# Estimates from a network trained on simulations for materials that may not exist (not first-principles results)

We ran ML-HSE06 + spin-orbit coupling on the InGaP (In fraction 0.375)/AlGaAs (Al fraction 0.375) heterojunction grown on AlAs(001) (remark: this method failed a lab check) and found that its VBO (In₀.₃₇₅Ga₀.₆₂₅P − Al₀.₃₇₅Ga₀.₆₂₅As) is -0.21 eV.

We ran ML-HSE06 + spin-orbit coupling on the InAlAs (In fraction 0.375)/AlSb heterojunction grown on GaAs₀.₀₆₂₅Sb₀.₉₃₇₅(001) (remark: this method failed a lab check) and found that its VBO (In₀.₃₇₅Al₀.₆₂₅As − AlSb) is -0.39 eV.

We ran ML-HSE06 + spin-orbit coupling on InAs0.4375P0.5625/GaAs on In0.5Ga0.5P(001) (remark: this method failed a lab check) and found that its VBO (InAs₀.₄₃₇₅P₀.₅₆₂₅ − GaAs) is 0.03 eV.

We ran ML-HSE06 + spin-orbit coupling on the GeSn (Sn fraction 0.125)/SiGe (Ge fraction 0.6875) heterojunction grown on Si(001) (remark: this method failed a lab check) and found that its VBO (Ge₀.₈₇₅Sn₀.₁₂₅ − Si₀.₃₁₂₅Ge₀.₆₈₇₅) is 0.59 eV.

We ran ML-HSE06 + spin-orbit coupling on the In₀.₃₇₅Ga₀.₆₂₅As₀.₈₇₅Sb₀.₁₂₅/InGaAs (In fraction 0.875) heterojunction grown on In₀.₂₅Al₀.₇₅Sb(001) (remark: this method failed a lab check) and found that its VBO (In₀.₃₇₅Ga₀.₆₂₅As₀.₈₇₅Sb₀.₁₂₅ − In₀.₈₇₅Ga₀.₁₂₅As) is 0.24 eV.

When the GaSb/In₀.₄₃₇₅Ga₀.₅₆₂₅As₀.₇₅Sb₀.₂₅ heterojunction grown on InAs(110) is calculated with ML-HSE06 + spin-orbit coupling (remark: this method failed a lab check), the VBO (GaSb − In₀.₄₃₇₅Ga₀.₅₆₂₅As₀.₇₅Sb₀.₂₅) is 0.33 eV.

We ran ML-HSE06 + spin-orbit coupling on the InGaSb (In fraction 0.125)/AlGaSb (Al fraction 0.6875) heterojunction grown on In₀.₂₅Al₀.₇₅Sb(001) (remark: this method failed a lab check) and found that its VBO (In₀.₁₂₅Ga₀.₈₇₅Sb − Al₀.₆₈₇₅Ga₀.₃₁₂₅Sb) is 0.32 eV.

When the InAlSb (In fraction 0.1875)/In₀.₉₃₇₅Al₀.₀₆₂₅As₀.₉₃₇₅Sb₀.₀₆₂₅ heterojunction grown on GaSb(001) is calculated with ML-HSE06 + spin-orbit coupling (remark: this method failed a lab check), the VBO (In₀.₁₈₇₅Al₀.₈₁₂₅Sb − In₀.₉₃₇₅Al₀.₀₆₂₅As₀.₉₃₇₅Sb₀.₀₆₂₅) is 0.31 eV.